crystal & space group & case & theory & remark & E_vac − E_VBM [eV] \\
\hline
SbTbP2S6 & P-1 & (011) surface, from the bulk band edges & ML-r2SCAN meta-GGA & 4f levels left out & 6.20 \\
K₂Mg₂Nb₄O₁₃(201̄) surface & C2/m & from the bulk band edges & ML-r2SCAN meta-GGA & - & 5.95 \\
Ca₄Hf₈Zn₃PbO₂₄(101̄) surface & C2/c & from the bulk band edges & ML-HSE06 hybrid DFT & - & 6.22 \\
Ba8Al7CrO32 & P-4 & (100) surface, from the bulk band edges & ML-r2SCAN+U & - & 5.55 \\
Sr6Mn3Al4Se3O24 & P21/c & (001) surface, from the bulk band edges & ML-r2SCAN+rVV10 & - & 4.49 \\
NaCa₃Ag₂HgSb₃(101̄2) surface & P6₃/mmc & from the bulk band edges & ML-HSE06 hybrid DFT & - & 3.45 \\
MnNiCr₂O₈(100) surface & C2/m & from the bulk band edges & ML-HSE06 hybrid DFT & - & 8.26 \\
Hf9Mg7Te7S3O43 & P-31c & (10-10) surface, from the bulk band edges & ML-HSE06 hybrid DFT & - & 7.26 \\
nitrogen(100) surface & Fd3̄m & from the bulk band edges & ML-r2SCAN meta-GGA & - & 8.64 \\
Ca2HfO4 & Pbam & (100) surface, from the bulk band edges & ML-HSE06 hybrid DFT & - & 6.06 \\
InGeF₇(111) surface & Amm2 & from the bulk band edges & ML-HSE06 hybrid DFT & - & 11.83 \\
MgZnSnIrSbO₈(201̄) surface & P2₁ & from the bulk band edges & ML-HSE06 hybrid DFT & - & 6.38 \\
Ba4OI6 & P63mc & (10-16) surface, from the bulk band edges & ML-r2SCAN meta-GGA & - & 6.03 \\
Na₃Ca₂SbO₆(011) surface & Fddd & from the bulk band edges & ML-HSE06 hybrid DFT & - & 5.18 \\
Li₂SiS₃(110) surface & Cmc2₁ & from the bulk band edges & ML-HSE06 hybrid DFT & - & 6.80 \\
CrZrTaO6 & P42nm & (100) surface, from the bulk band edges & ML-r2SCAN+U & - & 7.59 \\
dicalcium ferrite(010) surface & Ima2 & from the bulk band edges & ML-HSE06 hybrid DFT & - & 6.45 \\
MnAuNbS₄(010) surface & I222 & from the bulk band edges & ML-HSE06 hybrid DFT & - & 6.14 \\
Ba₃Sc(CO₃)F₇(221) surface & Cmcm & from the bulk band edges & ML-r2SCAN meta-GGA & - & 6.91 \\
CaTi(PO4)2 & C2/m & (131) surface, from the bulk band edges & ML-r2SCAN meta-GGA & - & 8.07 \\
CsLa₂ScO₅(112) surface & I4/mcm & from the bulk band edges & ML-HSE06 hybrid DFT & - & 4.48 \\
CdInGaTe₄(103) surface & I4̄ & from the bulk band edges & ML-HSE06 hybrid DFT & - & 5.77 \\
Cs₂PdH₄(100) surface & P4₂/mnm & from the bulk band edges & ML-r2SCAN+rVV10 & - & 4.54 \\
Rb₆Li₃AlSb₄(101̄0) surface & P6₃/mmc & from the bulk band edges & ML-HSE06 hybrid DFT & - & 2.68 \\